Rough figures, taken from calculations and perturbed at random

Q: What does approximate hybrid DFT (HSE06) give for Ga on Zr's site in monoclinic ZrO2 (P21/c) (remark: the host may rearrange around Ga_Zr(+1); the host may rearrange around Ga_Zr(+2))?
A: The (+2/+1) double donor level above the valence band is 0.24 eV.

Q: What does approximate hybrid DFT (HSE06) give for the Ge–vacancy pair (V_Si–Ge_Si) in elemental silicon?
A: The (+2/+1) double donor level below the conduction band is 1.14 eV.

Task: estimate the approximate DFT (r2SCAN) result for Be diffusing interstitially in 4H-carborundum (P63mc, no. 186) (charge state +2).
Answer: E_mig within the (0 0 1) plane 1.52 eV

Q: What does approximate hybrid DFT (HSE06) give for N on O's site next to a vacancy of O in HfO2 (Pca21) (remark: the host may rearrange around N_O–v_O(+7); N_O–v_O(+7) may not be converged; the host may rearrange around N_O(+5); N_O(+5) may not be converged; a level of N_O–v_O may be missing)?
A: The association energy (N_O[+5] + V_O[+2] ⇌ (N_O-V_O)[+7], isolated defects minus complex) is -1.37 eV.

Q: What does approximate hybrid DFT (HSE06) give for a pair made of a Sr substitutional on Hf and a C substitutional on O (Sr_Hf–C_O) in ordered Hf0.5Zr0.5O2 (Pc, no. 7) (an ordered alloy) (remark: C_O–Sr_Hf(+4) may not be converged; the host may rearrange around C_O–Sr_Hf(+2))?
A: The (+4/+2) transition level above the valence band is 2.94 eV.

Task: estimate the approximate hybrid DFT (HSE06) result for a pair made of an O substitutional on N and a Mg substitutional on Si (O_N–Mg_Si) in β-trisilicon tetranitride (remark: the host may rearrange around Mg_Si–O_N(-3); the host may rearrange around O_N(-3); some electrons of O_N(-3) may be the host's own).
Answer: association energy (Fermi energy at the conduction band edge, isolated defects minus complex) -1.78 eV

Task: estimate the approximate hybrid DFT (HSE06) result for Sb migration by the interstitial mechanism in BeO (P63mc) (wurtzite, charge -1).
Answer: E_mig within the (0 0 1) plane 1.1 eV

Q: What does approximate hybrid DFT (HSE06) give for Al on Zn's site next to Al on Zn's site in InGaZnO4 (P2/m) (an ordered alloy)?
A: The association energy (Fermi energy at mid-gap, isolated defects minus complex) is -0.4 eV.

Q: What does approximate hybrid DFT (HSE06) give for a pair made of an Y substitutional on Ge and a N substitutional on O (Y_Ge–N_O) in alpha-quartz germanium(IV) oxide (remark: N_O–Y_Ge can rearrange into a lower defect; Y_Ge can rearrange into a lower defect)?
A: The association energy (N_O[0] + Y_Ge[0] ⇌ (N_O-Y_Ge)[0], isolated defects minus complex) is 1.03 eV.

Q: What does approximate hybrid DFT (HSE06) give for a pair made of a Ge substitutional on Al and a B substitutional on Al (Ge_Al–B_Al) in aluminium nitride?
A: The association energy (B_Al[0] + Ge_Al[-1] ⇌ (B_Al-Ge_Al)[-1], isolated defects minus complex) is 0.71 eV.

Task: estimate the approximate hybrid DFT (HSE06) result for F on S's site next to N on S's site in 2H-MoS2 (P63/mmc).
Answer: association energy (F_S[0] + N_S[-1] ⇌ (F_S-N_S)[-1], isolated defects minus complex) 0.57 eV

Task: estimate the approximate hybrid DFT (HSE06) result for diffusion of C-site Al via C vacancies in diamond-cubic carbon (Fd-3m, no. 227) (charge state -2, unpaired electrons: 1) (remark: The r2SCAN search in the smaller supercell gave a path whose top lies 0.2 eV above this path's highest saddle in that same cell).
Answer: barrier to long-range migration in three dimensions 6.89 eV